Machine-learning estimates, not calculations

CuPd(110) on TeO2(101) (paratellurite structure)
functional: ML-predicted r²SCAN+rVV10
remark: this method failed a lab check: a work of adhesion's change between two substrates
work of separation: 0.96 J/m²

P63/mmc Mo2GaC(10-10) on Pnnm RuSb2(110)
functional: ML-predicted r²SCAN+rVV10
remark: this method failed a lab check: work of separation
work of separation: 1.3 J/m²